Sr2Ni2I in R-3m by ML-r²SCAN -> spontaneous magnetization 0.036 T
Ca3Pt2Al4 in C2/m by ML-r²SCAN -> largest principal plasma frequency 4.51 eV